Within ML-r2SCAN meta-GGA, CsHf4Cu7Te6Se6 (space group Cmc21) (at 300 K) is found to have a monoisotopic lattice thermal conductivity of 0.9 W/m-K.

Within ML-r2SCAN meta-GGA, SrVO3 on BP(110) is found to have a γ<sub>int</sub> of -0.2 J m⁻².

A pair of Zn_Be and Be_Zn antisite defects in Cd<sub>2</sub>ZnBeS<sub>4</sub> (space group Pc, #7) (charge: 0) was studied in ML-r2SCAN meta-GGA, where its antisite pair formation energy (nearby sites) equals 0.0 eV.

an AuAl<sub>2</sub>/4H-SiC(000-1) Schottky junction was studied in ML-r2SCAN meta-GGA, where its γ<sub>int</sub> equals 1.9 J m⁻².

V<sub>5</sub>W<sub>4</sub>Cr (space group P4/mmm, #123) was studied in ML-r2SCAN meta-GGA, where its bulk modulus B equals 226 GPa.

Within ML-r2SCAN meta-GGA, a-HfSiO<sub>4</sub> with a crystalline Ni<sub>3</sub>Nb overlayer, with 4.5 O/nm² at the interface (remark: a learned potential made the glass; this method failed a lab check) is found to have an effective gate work function φ<sub>m</sub>,eff of 4.9 eV.

Dy<sub>6</sub>Zn<sub>8</sub>Ga<sub>16</sub>Co<sub>3</sub> (space group Pmc2<sub>1</sub>, #26) was studied in ML-r2SCAN meta-GGA (remark: 4f levels left out), where its estimated energy band gap equals 0.0 eV.

Co<sub>3</sub>Ir<sub>2</sub> (space group C2/m, #12) was studied in ML-r2SCAN meta-GGA (remark: without LO-TO splitting), where its maximum zone-center phonon frequency (no LO-TO splitting) equals 250 cm^-1.

HfTe<sub>2</sub>(0001) covered by Ir(111) was studied in ML-r2SCAN+rVV10 (remark: this method failed a lab check), where its ideal work of separation equals 1.2 J m⁻².

Within ML-r2SCAN meta-GGA, amorphous In54Si30Sn16 oxide (remark: a learned potential made the glass) is found to have an ε<sub>s</sub> of 12.

Within ML-r2SCAN, quasi-harmonic to first order, Sr3Al11 (space group Immm) is found to have a mean linear thermal expansion coefficient at 300 K from r2SCAN of 16 ppm/K.

Within an ML model of the study of adsorption in HSE06+D4 (starting from r2SCAN's structures), the Pt<sub>3</sub>Te<sub>4</sub> (100) surface (space group C2/m, #12) is found to have an energy of adsorption of oxygen from D4-corrected HSE06 of 2.2 eV.

Hf2TaSe6 (space group C2/m) was studied in ML-HSE06 hybrid DFT, where its estimated energy band gap equals 0.0 eV.

Ca2BeZn3P4 (space group P1) was studied in ML-r2SCAN meta-GGA, where its clamped-ion permittivity ε<sub>∞</sub> computed with the r2SCAN functional equals 10.

Y<sub>6</sub>Sc<sub>8</sub>Zn<sub>5</sub>Pd<sub>10</sub> (space group P4/mmm, #123) was studied in ML-r2SCAN meta-GGA, where its bulk modulus B equals 92 GPa.

the Ca<sub>5</sub>AuTl<sub>4</sub> (201) surface (space group C2, #5) was studied in ML-DFT (PBEsol), where its specific surface energy equals 0.7 J m⁻².

The (211) surface of FrLiWO4 (space group I-4) (from the bulk band edges) was studied in ML-r2SCAN meta-GGA, where its ionization potential equals 7.2 eV.

the β-GdScO<sub>3</sub>–β-(Al<sub>x</sub>Ga<sub>1−x</sub>)<sub>2</sub>O<sub>3</sub> (x = 0.375) heterointerface on β-Al<sub>1.25</sub>Ga<sub>0.75</sub>O<sub>3</sub>(010) was studied in an ML model of a dielectric-dependent hybrid+SOC (remark: this method failed a lab check), where its E<sub>c</sub>(second layer) - E<sub>c</sub>(first layer) equals -1.1 eV.

Within ML-r2SCAN meta-GGA, MoNi<sub>2</sub>Al (space group P4<sub>2</sub>/mmc, #131) is found to have a formation enthalpy of -0.3 eV per atom.

Pd6ZnMg (space group P4/mmm) was studied in ML-r2SCAN meta-GGA, where its estimated energy band gap equals 0.0 eV.

Within ML-r2SCAN+rVV10 with HSE06 band edges, LiF(100) covered by NbAs(001), fit 2 (remark: this method failed a lab check) is found to have a Schottky barrier height for electrons of 4.5 eV.

Within ML-r2SCAN, quasi-harmonic to first order, Na3Sc3B2O8 (space group R-3m) is found to have a mean linear thermal expansion coefficient at 300 K from r2SCAN of 13 ppm/K.

Within ML-r2SCAN meta-GGA, a pair of Ga_Ag and Ag_Ga antisite defects in AgGaSiS<sub>4</sub> (space group I-4, #82) (charge: 0) is found to have an antisite pair formation energy (nearby sites) of 1.9 eV.

amorphous Sr0.9Y0.1O1.05 on 4H-SiC was studied in ML-r2SCAN with hybrid band edges (remark: a learned potential made the glass; this method failed a lab check), where its conduction-band offset ΔE<sub>c</sub> (insulator relative to the semiconductor) equals -0.7 eV.

Within ML-r2SCAN meta-GGA, MgCr<sub>6</sub>Sn (space group Cmcm, #63) is found to have a formation enthalpy of 0.1 eV per atom.

a ZrW<sub>2</sub>/AlN(000-1) Schottky junction was studied in ML-r2SCAN meta-GGA, where its γ<sub>int</sub> equals 1.7 J m⁻².

Within ML-r2SCAN meta-GGA, SiO<sub>2</sub>/HfO<sub>2</sub> (amorphous, oxide dipole layer with Ta/Zr = 75/25) (remark: a learned potential made the glass; this method failed a lab check; the HfO2 is largely crystalline) is found to have a shift in threshold voltage of -0.16 V.

Within ML-r2SCAN meta-GGA, the Hf<sub>3</sub>ZnP (110) surface (space group Cmcm, #63) is found to have an E<sub>vac</sub> − E<sub>F</sub> of 3.8 eV.

Within ML-r2SCAN meta-GGA, amorphous SiO2/HfO2 with an oxide layer of 50% Cs and 50% Sm, at 3.6×10¹⁴ cations/cm² (remark: a learned potential made the glass; this method failed a lab check; the HfO2 is largely crystalline) is found to have a shift in threshold voltage of -1.22 V.

the In<sub>0.9375</sub>Al<sub>0.0625</sub>As<sub>0.625</sub>P<sub>0.375</sub>–In<sub>0.875</sub>Al<sub>0.125</sub>As<sub>0.4375</sub>P<sub>0.5625</sub> heterointerface on Si(001) was studied in ML-HSE06+SOC (remark: this method failed a lab check), where its E<sub>v</sub>(first layer) - E<sub>v</sub>(second layer) equals 0.2 eV.

the RhBi<sub>4</sub>Te (110) surface (space group C2/c, #15) was studied in ML-DFT (PBEsol), where its E<sub>vac</sub> − E<sub>F</sub> equals 4.0 eV.

SiO<sub>2</sub>/HfO<sub>2</sub> (amorphous, oxide dipole layer with Li/Pb = 75/25) was studied in ML-r2SCAN meta-GGA (remark: a learned potential made the glass; this method failed a lab check; the HfO2 is largely crystalline), where its shift in threshold voltage equals -0.99 V.